glassy Si0.98Mg0.02O1.57N0.28 by ML-DFT-r2SCAN (remark: a learned potential made the glass) => per-atom formation energy -2.6 eV per atom
glassy Al0.57Si0.43O0.97N0.5 by ML-DFT-r2SCAN (remark: a learned potential made the glass) => per-atom formation energy -2.3 eV per atom